Predictions of a model fitted to DFT for possibly hypothetical materials:

With ML-r2SCAN meta-GGA, we obtain for Li2Tm2PaTe4Se2 (P-1) (remark: 4f levels left out) an estimated minimum direct band gap of 0.65 eV.
Calculations on KGdSe2 (#166) with ML-r²SCAN+rVV10 yield a gap to the next-higher conduction band in the same spin channel of 0.35 eV.
With ML-r2SCAN meta-GGA, we obtain for Ba2LaAg3Al4 (P-4m2) an ε2 at 0.5 eV excluding the intraband (Drude) term of 66.
Calculations on Sc2ZnBa2 (#105) with ML-r2SCAN meta-GGA yield a minimum reflectance of the dip of 46.0 %.
With ML-DD-r²SCANH with spin-orbit coupling, we obtain for Cs4As2O7 (#164) an Eg^dir − Eg (DD-r2SCANH) of 0.038 eV.
Calculations on Gd4Al20FeCo3 (#81) with ML-r2SCAN meta-GGA yield a L* value of 79.1.
With ML-r2SCAN meta-GGA, we obtain for InHfIrO6 (#102) (at T = 300 K) a κ-weighted median phonon speed of 2.85 km/s.
With ML-r²SCAN+U, we obtain for CuZrWO6 (#163) a bulk modulus of elasticity of 110 GPa.